Crystal	Space group	Method	Visible light transmission (VLT) through a 10 nm film [%]
La4Zr2In12Ir3Rh3	C2/m	ML-r2SCAN meta-GGA	23.3
Y2Ni3PdGa4	P-4m2	ML-r2SCAN meta-GGA	33.7
Mg6ScZn10SnAu2	Pmma	ML-r2SCAN meta-GGA	15.2
Nb₅SiMn₄	#123	ML-r2SCAN meta-GGA	10.9
Zr₄Mg₃	#191	ML-r2SCAN meta-GGA	22.4
Ta2V2Al	I4/mmm	ML-r2SCAN meta-GGA	18.9
Sr₂NiRhMg₄	#38	ML-r2SCAN meta-GGA	36.3
Si₂NiPt₃	#99	ML-r2SCAN meta-GGA	23.6